Take the ML-estimated energy gap of K2NaV6Cl18 to be 2.38 electron volts.